Predictions of a model fitted to DFT for known or invented materials:

Calculations on Ge2 P2 Pd1 S14 Sn4 [P-1, triclinic] with ML-r²SCAN+rVV10 yield a m_dh* of 2.67 m_e. Calculations on Br6 Co1 Cs2 Mn1 [P-1, triclinic] with ML-r²SCAN+U+rVV10 yield a m_dh* of 3.57 m_e. Calculations on AgCdInSe3 [I-42d] with ML-r²SCAN+rVV10 yield a m_dh* of 1.13 m_e. Calculations on C₇H₁₁N₃O [P2₁/m, monoclinic] with ML-r²SCAN+rVV10 yield a m_dh* of 8.2 m_e. With ML-r2SCAN, we obtain for N4 Na2 Nb1 P1 [I-4, tetragonal] a m_dh* of 5.0 m_e. Calculations on Co2 K3 N4 Ta1 [P-1, triclinic] with ML-r2SCAN yield a m_dh* of 7.7 m_e. With ML-r2SCAN, we obtain for BaF3 [Pmmn] a m_dh* of 10.5 m_e. With ML-r²SCAN+rVV10, we obtain for Cl1 H1 I1 Tl1 [Pm, monoclinic] a m_dh* of 1.62 m_e.